At the ML-DFT-r2SCAN level, the (0001) surface of Tc3Co (space group R-3m) shows a work function of 4.79 eV.